ML-r²SCAN+rVV10 predicts that bilayer HfNbS4 (remark: this method failed a lab check) has an interlayer separation energy of 0.325 J m⁻². ML-r²SCAN+rVV10 gives bilayer Al2Te3 (remark: this method failed a lab check) an interlayer separation energy of 0.221 J m⁻². ML-r²SCAN+rVV10 predicts that bilayer CrOI (remark: this method failed a lab check) has an interlayer separation energy of 0.265 J m⁻². ML-r²SCAN+rVV10 gives bilayer BaPSe3 (remark: this method failed a lab check) an interlayer separation energy of 0.252 J m⁻².